Estimates, from a fitted model

Columns: ML-estimated α_L [10⁻⁶/K]; ML-estimated atomic volume [Å³]; ML-estimated enthalpy of formation [eV/atom]; ML-estimated T_m [K]; ML-estimated Debye temperature θ_D [K]
La0.4Gd0.6 = 10.4 35 -0.07 1300 158
In4Au = 22.5 24 -0.13 490 143
Ti3Si0.23Ge0.77C2 = 8.8 12.2 -0.90 2500 730
hexagonal CrB1.8Br0.2 (P6/mmm, #191) = 9.8 9.0 -0.42 2200 755
LaCClO3 = 14.7 14.7 -2.65 1400 368
SrGa2CeS6 = 12.0 23 -1.66 1500 276
AgSF7 = 29.0 14.6 -1.69 290 147
cubic TaC0.235Ir0.705 (Fm-3m, #225) = 6.6 14.8 -0.63 2700 290
Rb9Sr3La2Br21 = 33.4 39 -2.19 950 141
Ca3Co2O12Ti3 = 9.6 11.1 -2.92 2000 621
NdSiRu2C = 8.3 15.5 -0.62 2000 355
S8SnZr3 = 11.6 23 -1.46 1400 264
Ti0.41Hf0.59 = 6.9 21 -0.04 1900 253
Ni0.9Cr0.1 = 12.8 11.0 -0.01 1600 463
Ge0.95Bi0.05Te = 15.0 28 -0.21 850 210
LaO2 = 13.3 15.0 -3.27 2500 412
Rh2N = 8.1 11.5 0.13 1600 371
Ge2Se7 = 20.5 28 -0.21 630 161
Zr2Co2SiGe2O12 = 6.9 11.8 -2.57 1700 521
BaNa2Nb2O7 = 13.6 13.5 -2.86 1600 440
Mo0.51V0.49 = 7.4 14.6 -0.12 2400 405
Sr2MgS3O9 = 15.9 13.9 -2.34 1100 383
TmGaGe = 14.6 19.7 -0.67 1400 283
CBr2O = 36.4 25 -0.37 250 128